Estimated by a model fitted to DFT

GaN, defect pair of a F interstitial and the Ga self-interstitial by ML-HSE (remark: shallow levels aren't counted) -> transition level above valence band (+2/0) 2.57 eV
β-Ga2O3, defect pair of a substitutional N impurity at the O site and a vanadium interstitial by ML-predicted HSE (remark: shallow levels aren't counted) -> transition level above valence band (+4/+2) 0.83 eV